Estimates for ideal, clean interfaces

1. Cr (110) coating on LaInO₃ (001): estimated r²SCAN+rVV10 (remark: this method failed a lab check: a work of adhesion's change between two substrates) separation work 2.91 J m-2